Source of all values: a machine-learned model estimating the named method's output, not calculations or measurements. Some random noise has been added.

The surrogate HSE06 functional places the binding energy (energy released when two neutral defects form a neutral pair) for the first-neighbour pair formed by a single N atom replacing O and the Pt_i defect in rutile SnO2 at about 3.4 eV.
For an interstitial S atom where Mo meets SiGe(001) (remark: an idealized interface), the bulk-to-interface segregation energy at the surrogate r2SCAN level of theory is -3.58 eV.
The surrogate r2SCAN result for the work of separation (relaxed, with the impurity staying on whichever surface gives the lower energy) of the Ir(001)-on-zircon-type ZrSiO4(100) interface carrying H at a coverage of 1/4 ML (remark: not checked against measurements) is 0.3 J/m².
Property: interface segregation energy (referenced to the dopant inside the semiconductor, negative if the best interface site attracts it); system: an extra Cr atom between lattice sites where Ca (fcc) meets Si(111) (remark: an idealized interface); surrogate r2SCAN value: -0.7 eV.
With surrogate r2SCAN, the minimum segregation energy (interface minus semiconductor interior, at the most favourable site) for P occupying one Si site at the junction of Ti5Si3 and SiGe(001) (remark: an idealized interface) is -1.92 eV.
Estimated segregation energy for the amorphous Hf2La2O7/Si(001) heterointerface hosting vanadium at an interstitial site (remark: an idealized interface; a learned potential made the glass) (surrogate r2SCAN): -0.35 eV.
Note on SiGe, ordered as zinc blende (the real alloy is random) containing an extra Fe atom between lattice sites and the S interstitial as nearest neighbours: neutral-pair binding energy (positive when the pair is more stable than its separate neutral parts) with surrogate HSE06 is 1.0 eV.
Here the work of separation (relaxed, with the impurity staying on whichever surface gives the lower energy) for the NiAl(110)/B-ended YB2(0001) (aluminium diboride structure) boundary decorated with 0.38 ML of F (remark: this method has passed no lab check, and failed one on pairs that react) is given by surrogate r2SCAN+rVV10 as 1.96 J/m2.
The table lists the surrogate r2SCAN relaxed separation work (lower of the values for leaving the impurity on the film or on the substrate) for PtSi(011) (MnP structure) coated with TiN(001), with Cr impurities at 1.1e15 cm⁻² at the boundary (remark: not checked against measurements) as about 2.73 J/m2.
For the nearest-neighbour pair of O at a site normally held by P and Te substituting for P in InP (F-43m), surrogate HSE06 gives the binding energy (neutral pair relative to its separate neutral parts, positive if bound) as 0.6 eV.
